{"compound": "CaBe2N2", "space_group": "I4/mcm", "method": "ML-r²SCAN", "εs": 13.2}
{"compound": "MgZnS2", "space_group": "Pna21", "method": "ML-r²SCAN", "εs": 7.3}
{"compound": "Ti2VPt5", "space_group": "Pbam", "method": "ML-r²SCAN", "bulk modulus K [GPa]": 230}
{"compound": "hexagonal AlN(11-20)/tetragonal ZnSnAs2(110) interface, fit 2", "method": "ML-r2SCAN+rVV10", "remark": "this method failed a lab check", "ideal work of separation (W_sep) [J/m2]": 0.97}
{"compound": "zinc silicate-II", "system": "Cr-on-O substitution", "method": "ML-HSE", "remark": "further charges may be stable", "acceptor ionization energy (0/-) [eV]": 4.14}
{"compound": "Pd in Al at 500 K", "method": "ML-r²SCAN", "GB segregation free energy [eV]": -0.38}
{"compound": "CsLuMo2O8", "space_group": "P2/c", "system": "(101) surface, from the bulk band edges", "method": "ML-HSE", "VBM depth below vacuum [eV]": 8.37}
{"compound": "K0.5Na0.5TaO3/PbZrO3 on KTaO3(001)", "method": "an ML model of a dielectric-dependent hybrid+SOC", "remark": "this method failed a lab check", "conduction band step from K0.5Na0.5TaO3 to PbZrO3 [eV]": 0.25}
{"compound": "monoclinic NbLaCa2O6", "space_group": "Pc", "system": "at a temperature of 300 K", "method": "ML-r²SCAN", "kL (no isotope scattering) [W/(m K)]": 1.63}
{"compound": "Na2PuHf2ScAgS9", "space_group": "P21/c", "system": "P on S's site, in the growth that favours it most", "method": "ML-r2SCAN with HSE06 band edges", "remark": "further charges may be stable", "midgap formation energy [eV]": 2.14}
{"compound": "rhombohedral GeSiAs", "space_group": "R-3m", "system": "As vacancy", "method": "ML-DD-RSH-CAM", "remark": "further charges may be stable", "(+/0) level relative to the valence band maximum [eV]": 0.01}
{"compound": "rhombohedral LaKPo2", "space_group": "R-3m", "method": "ML-r2SCAN+rVV10", "effective mass (holes) [m_0]": 0.69}